Estimates, from a fitted model

For each compound: ML-estimated atomic volume [Å³]; ML-estimated bulk modulus K [GPa]; ML-estimated modulus of elasticity [GPa]; ML-estimated characteristic Debye temperature [K]; ML-estimated highest zone-centre phonon frequency [cm⁻¹]
BaB2 = 18.4, 65, 110, 370, 826
P21/c Na2CuGe2O6 = 13.0, 62, 71, 380, 893
Pcca ErBrO4 = 14.7, 66, 75, 300, 819
NdNiGe = 19.6, 103, 100, 260, 237
Na2In2SnS6 = 26, 24.0, 30, 200, 376
LaNi9Ge4 = 13.4, 153, 160, 340, 296
Tl2TeOF4 = 19.1, 19.9, 23, 140, 635
SmSi4I3H18O8N6 = 13.0, 23.2, 30, 280, 3109